Machine-learning estimates, not calculations

At the ML-estimated HSE06 level, the ($\mathrm{Ag_{Hf}}$–$\mathrm{Ag_{Hf}}$) defect complex in monoclinic hafnium oxide shows a complex binding energy (> 0 is attractive) for ($\mathrm{Ag_{Hf}}$–$\mathrm{Ag_{Hf}}$)$^{-4}$ from $\mathrm{Ag_{Hf}}^{-2}$ + $\mathrm{Ag_{Hf}}^{-2}$ of 0.18 eV.

According to ML-estimated HSE06, the ($\mathrm{Ga_{Al}}$–$\mathrm{Mn_{Al}}$) defect complex in sapphire (alumina) has a complex binding energy (> 0 is attractive) for ($\mathrm{Ga_{Al}}$–$\mathrm{Mn_{Al}}$)$^{-3}$ from $\mathrm{Ga_{Al}}^{-2}$ + $\mathrm{Mn_{Al}}^{-1}$ of -0.53 eV.

At the ML-predicted HSE06 level, the ($\mathrm{Mn_{Zn}}$–$\mathrm{Sr_{Zn}}$) defect complex in zinc oxide shows a complex binding energy (> 0 is attractive) for Fermi level in the middle of the gap of 0.08 eV.

According to ML-predicted HSE06, the ($\mathrm{Ge_{Si}}$–$\mathrm{Li_{C}}$) defect complex in 3C-silicon carbide has a complex binding energy (> 0 is attractive) for ($\mathrm{Ge_{Si}}$–$\mathrm{Li_{C}}$)$^{+2}$ from $\mathrm{Ge_{Si}}^{0}$ + $\mathrm{Li_{C}}^{+2}$ of 0.43 eV.

At the surrogate HSE06 level, the ($\mathrm{Va_{O}}$–$\mathrm{H_{i}}$) defect complex in alpha-quartz silica shows a complex binding energy (> 0 is attractive) for ($\mathrm{Va_{O}}$–$\mathrm{H_{i}}$)$^{+3}$ from $\mathrm{Va_{O}}^{+2}$ + $\mathrm{H_{i}}^{+1}$ of -1.32 eV.

At the estimated HSE06 level, the ($\mathrm{Y_{Ga}}$–$\mathrm{H_{i}}$) defect complex in gallium nitride shows a complex binding energy (> 0 is attractive) for Fermi level at the valence band maximum of 0.54 eV.

According to ML-estimated HSE06, P on N's site next to interstitial Ni in wurtzite AlN in P63mc has a complex binding energy (> 0 is attractive) for ($\mathrm{P_{N}}$–$\mathrm{Ni_{i}}$)$^{+2}$ from $\mathrm{P_{N}}^{0}$ + $\mathrm{Ni_{i}}^{+2}$ of 0.66 eV.